Calculated results with some random noise added

* 2H-MoS2, Cl substituting for S in the first coordination shell of the F-on-S substitution: approximate HSE06 binding energy (positive if they attract) (Cl_S(+1) + F_S(0) → Cl_S–F_S(+1)) 0.03 eV
* 4H-SiC, C on Si's site next to interstitial N: approximate HSE06 (remark: the host may rearrange around C_Si–N_i(+3); C_Si–N_i can rearrange into a lower defect; N_i can rearrange into a lower defect) binding energy (positive if they attract) (C_Si(0) + N_i(+2) + h⁺ → C_Si–N_i(+3)) 3.73 eV
* zinc-blende GaAs, N on As's site next to Si on Ga's site: approximate HSE06 binding energy (positive if they attract) (N_As(0) + Si_Ga(+1) → N_As–Si_Ga(+1)) 0.38 eV
* wurtzite AlN, nearest-neighbor pair of Zn on the Al site and a C atom occupying a N site: approximate HSE06 neutral binding energy 0.85 eV
* monoclinic Ga2O3, single Al atom replacing Ga with Be at a site normally held by Ga as its nearest neighbour: approximate HSE06 energy gain upon Al_Ga(0) + Be_Ga(0) → Al_Ga–Be_Ga(0) -0.04 eV
* HfSiO4 (space group I41/amd), Al at a site normally held by Si immediately neighbouring the P_Si substitutional defect: approximate HSE06 (remark: Al_Si–P_Si(-2) has rearranged away from the named sites) complex binding energy for total charge -2 -0.15 eV
* hexagonal GeO2, Hf substituting for Ge and P on the Ge sublattice on neighbouring sites: approximate HSE06 (remark: the host may rearrange around Hf_Ge–P_Ge(-1); the host may rearrange around P_Ge(-1)) binding energy with the Fermi level at the conduction band's bottom 0.5 eV
* wurtzite GaN, B on Ga's site next to C on N's site: approximate HSE06 (remark: B_Ga–C_N(+3) has rearranged away from the named sites; the host may rearrange around C_N(+3)) binding energy of the +3 complex 2.42 eV